Estimates, from a fitted model

# ML-estimated band gap [electron volts]; ML-estimated thermal conductivity κ [W/(cm K)]; ML-estimated bulk modulus B [GPa]; ML-estimated static dielectric constant; ML-estimated average volume per atom [Å^3]
AgCuSc$_2$Te$_4$ = 0.68, 0.0114, 47, 19, 26
Mn$_{0.9}$Zn$_{0.1}$Ga$_2$Se$_4$ = 2.5, 0.0269, 44, 10, 25
Be$_{0.7}$Zn$_{0.3}$O = 6.5, 0.187, 190, 8, 8.2
Bi$_2$Se$_{0.9}$S$_{2.1}$ = 0.62, 0.0094, 42, 80, 26
Na3NdC3O9 (Ama2) = 5.8, 0.0150, 56, 8, 12.3
Mg0.06Zn0.94SiP2 = 2.2, 0.170, 90, 11, 19.1
Hg(GaO$_2$)$_2$ = 3.0, 0.0425, 160, 12, 11.9
Ru$_{0.8}$Pt$_{0.2}$Se$_2$ (Pa-3, No. 205) = 0.57, 0.0464, 140, 19, 17.9